Properties predicted by machine learning for known or invented materials (not calculations).

## Ca3La2YTe6 in No. 12
ML-r2SCAN+rVV10 results
ratio of absorption cross-section to particle volume for a small sphere suspended in water at wavelengths of 700 to 1350 nm: 21.2 μm²/μm³